Surrogate-model predictions

Compound, Space group, Case, Theory, Remark, Result
alpha-Al2O3, R-3c, B on Al's site next to La on Al's site, ML-HSE, shallow levels aren't counted, (2+/3+) defect level below the bottom of the conduction band 8.07 eV
c-indium(III) oxide, -, complex formed by yttrium substituting for indium and fluorine at an interstitial site (Y_In–Fᵢ), ML-HSE, shallow levels aren't counted, (-/0) defect level below the bottom of the conduction band 1.62 eV
beta-gallium(III) oxide, -, complex formed by a gallium-on-oxygen antisite and chromium at an interstitial site (Ga_O–Crᵢ), ML-predicted HSE, -, binding energy of the complex (energy released on pairing) for Ga_O• + Crᵢ• ⇌ (Ga_O–Crᵢ)•• 0.93 eV
ferroelectric orthorhombic hafnia, -, complex formed by strontium substituting for hafnium and beryllium at an interstitial site (Sr_Hf–Beᵢ), ML-HSE, -, binding energy of the complex (energy released on pairing) for Sr_Hf× + Beᵢ•• ⇌ (Sr_Hf–Beᵢ)•• 0.35 eV
2H-tungsten disulphide, "P6₃/mmc, No. 194", complex formed by zinc substituting for tungsten and a sulfur vacancy (ZnW–VS), surrogate HSE, shallow levels aren't counted, (3-/2-) defect level above the top of the valence band 1.37 eV
cubic cadmium telluride (CdTe), "F-43m, No. 216", "diffusion of cadmium-site silicon via cadmium vacancies, zinc-blende, q = 0", estimated r²SCAN, -, migration barrier 1.88 eV
wurtzite ZnO, P63mc, S on O's site next to Te on O's site, ML-estimated HSE, -, binding energy of the complex (energy released on pairing) for neutral pair from neutral constituents 0.06 eV
diamond cubic Si, Fd-3m, "Ge on Si's site next to interstitial vanadium (V, which isn't a vacancy)", ML-predicted HSE, -, binding energy of the complex (energy released on pairing) for Ge_Si× + vanadiumᵢ• ⇌ (Ge_Si–vanadiumᵢ)• 0.06 eV
zincblende gallium(III) arsenide, "F-43m, No. 216", complex formed by potassium substituting for gallium and oxygen substituting for arsenic (KGa–OAs), estimated HSE, -, binding energy of the complex (energy released on pairing) for Fermi energy at mid-gap 2.24 eV
trigonal germania (GeO₂), "P3₁21, No. 152", "diffusion of interstitial vanadium, α-quartz, q = +1", estimated r²SCAN, -, migration barrier 0.95 eV
monoclinic HZO (HfZrO₄), "Pc, No. 7", "complex formed by lutetium substituting for hafnium and selenium substituting for oxygen (LuHf–SeO), an ordered alloy", ML-predicted HSE, -, binding energy of the complex (energy released on pairing) for Lu_Hf′ + Se_O× ⇌ (Lu_Hf–Se_O)′ 0.08 eV
beta-Si3N4, P63/m, P on N's site next to interstitial Na, surrogate HSE, -, binding energy of the complex (energy released on pairing) for P_N× + Naᵢ• ⇌ (P_N–Naᵢ)• 0.22 eV
monoclinic ZrO2, P21/c, Cl on O's site next to In on Zr's site, ML-predicted HSE, -, binding energy of the complex (energy released on pairing) for neutral pair from neutral constituents 5.14 eV
diamond-cubic germanium, "Fd-3m, No. 227", complex formed by substitutional tellurium and substitutional tellurium (TeGe–TeGe), estimated HSE, -, binding energy of the complex (energy released on pairing) for Te_Ge•• + Te_Ge•• + 2 e⁻ ⇌ (Te_Ge–Te_Ge)•• -0.13 eV
monoclinic IGZO (InGaZnO₄), "P2/m, No. 10", "diffusion of interstitial rhenium, ordered crystalline, q = +2", estimated r²SCAN, -, migration barrier 1.18 eV
4H-silicon carbide, "P6₃mc, No. 186", complex formed by titanium substituting for silicon and vanadium substituting for silicon, ML-predicted HSE, -, binding energy of the complex (energy released on pairing) for Ti_Si× + vanadium_Si• ⇌ (Ti_Si–vanadium_Si)• 0.19 eV
α-quartz silicon dioxide, -, complex formed by lithium substituting for silicon and chromium at an interstitial site (Li_Si–Crᵢ), ML-estimated HSE, -, binding energy of the complex (energy released on pairing) for Li_Si′′′ + Crᵢ• ⇌ (Li_Si–Crᵢ)′′ 3.84 eV
cubic yttria, "Ia-3, No. 206", complex formed by fluorine substituting for oxygen and lithium at an interstitial site (F_O–Liᵢ), ML-predicted HSE, shallow levels aren't counted, (-/0) defect level below the bottom of the conduction band 0.05 eV
cubic copper(I) oxide (Cu₂O), "Pn-3m, No. 224", complex formed by beryllium substituting for copper and carbon substituting for copper (BeCu–CCu), ML-estimated HSE, -, binding energy of the complex (energy released on pairing) for Be_Cu× + C_Cu× ⇌ (Be_Cu–C_Cu)× 1.18 eV
wurtzite aluminum nitride, -, complex formed by carbon substituting for aluminum and niobium substituting for aluminum (CAl–NbAl), ML-estimated HSE, -, binding energy of the complex (energy released on pairing) for C_Al• + Nb_Al× ⇌ (C_Al–Nb_Al)• 1.26 eV
Nb, Im-3m, "Se migration by the vacancy mechanism, bcc, on Nb's site, paired with a vacancy of Nb", ML-r²SCAN, -, migration barrier 1.17 eV
h-BN, P63/mmc, Si on B's site next to W on B's site, ML-predicted HSE, -, binding energy of the complex (energy released on pairing) for Si_B× + W_B× ⇌ (Si_B–W_B)× 1.49 eV
α-gallium(III) nitride, -, complex formed by bromine substituting for nitrogen and fluorine at an interstitial site (Br_N–Fᵢ), surrogate HSE, -, binding energy of the complex (energy released on pairing) for Br_N•• + Fᵢ′ ⇌ (Br_N–Fᵢ)• 1.34 eV
tetragonal zirconium orthosilicate (ZrSiO₄), "I4₁/amd, No. 141", "diffusion of interstitial arsenic, zircon-type, q = -1", ML-HSE, -, migration barrier 0.73 eV
BeO, P63mc, "In migration by the vacancy mechanism, wurtzite, on Be's site, paired with a vacancy of Be, charge -3", ML-predicted HSE, -, migration barrier 2.21 eV
cubic scandia, "Ia-3, No. 206", complex formed by silicon substituting for oxygen and iron at an interstitial site (Si_O–Feᵢ), ML-estimated HSE, -, binding energy of the complex (energy released on pairing) for Si_O•••• + Feᵢ• ⇌ (Si_O–Feᵢ)••••• -0.27 eV
cubic indium(III) phosphide (InP), "F-43m, No. 216", "diffusion of interstitial sulfur, zinc-blende, q = +2", surrogate HSE, -, migration barrier 1.3 eV
tetragonal titania (TiO₂), "I4₁/amd, No. 141", "diffusion of interstitial arsenic, anatase, q = +1", estimated r²SCAN, -, migration barrier 1.21 eV
α-calcium fluoride, -, complex formed by rhenium substituting for calcium and chromium at an interstitial site (Re_Ca–Crᵢ), estimated HSE, -, binding energy of the complex (energy released on pairing) for Fermi energy at the conduction band edge 1.12 eV
sinoite (disilicon dinitride oxide), -, complex formed by silver substituting for silicon and zirconium substituting for silicon (AgSi–ZrSi), ML-predicted HSE, shallow levels aren't counted, (2-/-) defect level above the top of the valence band 2.73 eV
cubic zinc telluride (ZnTe), "F-43m, No. 216", "diffusion of interstitial hydrogen, zinc-blende, q = +1", estimated r²SCAN, -, migration barrier 0.5 eV
HfSiO4, I41/amd, Be on Si's site next to Ge on Hf's site, ML-HSE, -, binding energy of the complex (energy released on pairing) for Fermi energy at the valence band edge 0.27 eV